Approximate values from a learned model (not simulated directly).

Calculations on orthorhombic Mn₄Pd₅Sm [Cmmm] with ML-r2SCAN meta-GGA yield a bulk resistivity at room temperature of 26 μΩ cm.
Calculations on monolayer ZrSe2 on Nb(100) with ML-r2SCAN+rVV10 with HSE06 band edges (remark: this method failed a lab check) yield an electron barrier height of 0.4 eV.
Calculations on NiP in contact with GaN(10-10) with ML-r2SCAN with HSE06 band edges (remark: this method failed a lab check) yield an electron barrier height of 0.8 eV.
Calculations on monoclinic Cu₄CaSi₃ [P2₁] with ML-r2SCAN meta-GGA (remark: without LO-TO splitting) yield a highest phonon wavenumber at q = 0 (without LO–TO splitting) of 416 cm-1.
Calculations on orthorhombic TiBiNaO₄ [Pbcm] with ML-r2SCAN+rVV10 yield a formation energy per atom of -2.4 eV atom⁻¹.
Calculations on a dilute solid solution of arsenic in bct indium metal with ML-r2SCAN meta-GGA yield a ΔH_sol (elemental solute reference) of 0.4 eV.
With ML-r2SCAN meta-GGA, we obtain for a dilute solid solution of phosphorus in hexagonal elemental iron (Fe) [P6₃/mmc] a ΔH_sol (elemental solute reference) of -0.6 eV.
Calculations on the F-43m GaAs(100)/R-3 ZnGeO₃(0001) interface with ML-r2SCAN+rVV10 (remark: this method failed a lab check) yield a work of separation W_sep of 1.0 J m-2.
Calculations on glassy S₀.₅₅Te₀.₂₃Ge₀.₁₈Sb₀.₀₄ with ML-r2SCAN meta-GGA (remark: a learned potential made the glass) yield a static relative permittivity of 11.
Calculations on Al0.25Ga0.75Sb/InAs0.9375Sb0.0625 on CdTe(110) with ML-HSE06 with spin–orbit coupling (remark: this method failed a lab check) yield a valence band step from InAs₀.₉₃₇₅Sb₀.₀₆₂₅ to Al₀.₂₅Ga₀.₇₅Sb of 0.3 eV.
With ML-r2SCAN+rVV10 with HSE06 band edges, we obtain for BeAl₂O₄(100) covered by Bi(0001) an electron barrier height of 5.3 eV.
Calculations on the ZnCdSe (18.75% Zn)/InGaAs (75% In) interface grown on InP(001) with ML-HSE06 with spin–orbit coupling (remark: this method failed a lab check) yield a valence band step from In₀.₇₅Ga₀.₂₅As to Zn₀.₁₈₇₅Cd₀.₈₁₂₅Se of -0.8 eV.
With ML-r2SCAN+rVV10, we obtain for bilayer Ga2Te5 (remark: this method failed a lab check) an ideal work of separation of 0.28 J m-2.
With an ML model of a dielectric-dependent hybrid with spin–orbit coupling, we obtain for the BaSnO₃/LaAl₀.₂₅Sc₀.₇₅O₃ interface grown on NdScO₃(001) (remark: this method failed a lab check) a conduction band step from BaSnO₃ to LaAl₀.₂₅Sc₀.₇₅O₃ of 3.3 eV.
Calculations on rhombohedral CaBaNF [R3m] with ML-r2SCAN meta-GGA yield an effective mass of a hole (m*h) of 7 m0.
Calculations on monoclinic SnMn₈Ti₁₁H₈ [C2/m] with ML-r2SCAN meta-GGA yield a bulk modulus K of 94 GPa.